Approximate values: calculated results with some random noise added.

Entry for gallium substituted for germanium or silicon at the interface of Si<sub>0.5</sub>Ge<sub>0.5</sub> grown on Si(001) (incorporated dose: 1.69x10^14 at/cm2) (remark: the alloy is an ordered stand-in): approximate HSE06 interfacial segregation energy (Si bulk reference) = -0.29 eV.
Approximate HSE06 puts the energy of segregation to the interface from within In<sub>0.5</sub>Ga<sub>0.5</sub>As for the Se-on-As substitutional defect at the interface of In<sub>0.5</sub>Al<sub>0.5</sub>As on (001)-oriented In<sub>0.5</sub>Ga<sub>0.5</sub>As (incorporated dose: 1.44x10^14 at/cm2) at about 0.1 eV.
The energy of segregation to the interface from within In<sub>0.25</sub>Ga<sub>0.75</sub>As that approximate r²SCAN assigns to the P-on-As substitutional defect at the interface of In<sub>0.25</sub>Ga<sub>0.75</sub>As on (001)-oriented GaAs (incorporated dose: 0.78x10^14 at/cm2) is about 0.0 eV.
Based on approximate r²SCAN, the interfacial segregation energy (Ge bulk reference) for Si<sub>0.5</sub>Ge<sub>0.5</sub> on Ge(001) with a substitutional As impurity (Ge or Si site) at the interface (incorporated dose: 0.78x10^14 at/cm2) (remark: the alloy is an ordered stand-in) is estimated at -0.1 eV.
Note that the approximate HSE06 interfacial segregation energy (Ge bulk reference) for B in place of Ge or Si at the interface of Ge on Si(001) (1.69×10¹⁴ per cm²) is about 0.1 eV.
For substitutional Si on the Ga or In site at the In<sub>0.5</sub>Ga<sub>0.5</sub>As/InP(001) heterointerface (incorporated dose: 1.43x10^14 at/cm2) (remark: another sort of site lies lower), approximate r²SCAN gives the energy of segregation to the interface from within In<sub>0.5</sub>Ga<sub>0.5</sub>As as about 0.0 eV.
For substitutional Se on the As or P site at the In<sub>0.5</sub>Al<sub>0.5</sub>As/InP(001) heterointerface (incorporated dose: 1.43x10^14 at/cm2), we find the approximate r²SCAN energy of segregation to the interface from within InP to be about -0.06 eV.
This section concerns carbon replacing germanium or silicon at the interface between the Ge layer and the Si<sub>0.25</sub>Ge<sub>0.75</sub>(001) substrate (incorporated dose: 1.59x10^14 at/cm2) (remark: the alloy is an ordered stand-in), whose interfacial segregation energy (Ge bulk reference) in approximate HSE06 is about -0.1 eV.
With the approximate r²SCAN functional, the interfacial segregation energy (Si bulk reference) for tin substituted for germanium or silicon at the interface of Si<sub>0.75</sub>Ge<sub>0.25</sub> grown on Si(110) (incorporated dose: 1.19x10^14 at/cm2) (remark: the alloy is an ordered stand-in) works out to 0.03 eV.
The approximate r²SCAN prediction for the interfacial segregation energy (Si bulk reference) of Pb in place of Ge or Si at the interface of Ge on Si(110) (0.8×10¹⁴ per cm²) is about 0.00 eV.
The approximate r²SCAN functional places the energy of segregation to the interface from within AlN for the S-on-N substitutional defect at the interface of AlN on (0001)-oriented GaN (incorporated dose: 2.85x10^14 at/cm2) at about -0.70 eV.
For reference, the approximate HSE06 energy of segregation to the interface from within Si<sub>0.25</sub>Ge<sub>0.75</sub> for interstitial Br at the Ge/Si<sub>0.25</sub>Ge<sub>0.75</sub>(001) interface (incorporated dose: 1.59x10^14 at/cm2) (remark: the alloy is an ordered stand-in) is -0.2 eV.
As for B in place of Al or Ga at the interface of AlAs on GaAs(001) (1.56×10¹⁴ per cm²), the energy of segregation to the interface from within AlAs with approximate r²SCAN comes out at -0.22 eV.
The short answer is that the approximate r²SCAN interfacial segregation energy (Si bulk reference) for the fluorine interstitial defect at the interface formed by Si<sub>0.5</sub>Ge<sub>0.5</sub> on the (001) face of silicon (incorporated dose: 1.69x10^14 at/cm2) (remark: the alloy is an ordered stand-in) is about -0.1 eV.
For reference, the approximate r²SCAN energy of segregation to the interface from within In<sub>0.5</sub>Ga<sub>0.5</sub>P for substitutional Ge on the Ga or In site at the In<sub>0.5</sub>Ga<sub>0.5</sub>P/GaAs(001) heterointerface (incorporated dose: 1.56x10^14 at/cm2) is -0.06 eV.
The approximate r²SCAN functional places the energy of segregation to the interface from within In<sub>0.5</sub>Al<sub>0.5</sub>As for substitutional N on the As or P site at the In<sub>0.5</sub>Al<sub>0.5</sub>As/InP(001) heterointerface (incorporated dose: 0.72x10^14 at/cm2) at 0.29 eV.
Note that the approximate HSE06 interfacial segregation energy (Ge bulk reference) for the lithium interstitial defect at the interface formed by GaAs on the (110) face of germanium (incorporated dose: 1.46x10^14 at/cm2) is about -0.05 eV.
